Estimates, from a fitted model

# ML-estimated band gap energy [electron volts]; ML-estimated modulus of rigidity [GPa]; ML-estimated modulus of compression [gigapascals]
Eu$_{3}$Sn$_{3}$S$_{10}$: 1.5, 25.9, 54
CsTm$_{0.38}$Lu$_{1.62}$Cu$_{3}$Se$_{5}$: 1.6, 24.3, 46.1
Ba2NF: 1.9, 23.1, 49.3
Ba$_{3}$GeSe$_{5}$: 2.1, 17.9, 33.5
K$_{2}$TiLi$_{2}$S$_{4}$: 2.9, 10.9, 21.2
Li$_{0.5}$Cs$_{1.5}$ZnSnO$_{4}$: 3.7, 26.3, 59
Y$_{2.97}$Ho$_{0.03}$InSe$_{6}$: 1.8, 25.2, 60
K2Hg3Se4: 1.9, 11.3, 24.0
Ba$_{0.96}$Pb$_{0.04}$La$_{2}$PtO$_{5}$: 2.8, 50, 127
YSb$_{2}$IO$_{4}$: 2.1, 35.0, 68
VCu$_{2}$BiO$_{6}$: 1.9, 31.6, 64
In2P2S6: 2.4, 15.2, 30.4
Si2Ge3As6O25: 5.0, 46.0, 63
CdSiAg2S4: 2.7, 17.5, 61
LaV$_{2}$FeS$_{8}$: 0.9, 24.4, 46.3
IrO$_{1.3}$Se$_{0.7}$: 1.0, 66, 193
RbCrIF3: 2.5, 16.4, 27.3
NaPSe$_{2}$: 2.1, 11.2, 21.4
TmZnAsO (P4/nmm): 1.8, 41.7, 93
BaTiV$_{4}$GeSe$_{11}$: 0.22, 27.2, 54
Cu1.85Zn0.66Cd0.22Hg0.22SnS4.1 (I-4): 1.3, 26.9, 68
B$_{4}$I$_{3}$BrO$_{4}$: 4.3, 8.5, 13.3
PbS0.25O0.75: 1.6, 15.2, 21.3
Cs$_{0.7}$Rb$_{0.3}$SnI$_{3}$: 1.4, 7.1, 13.4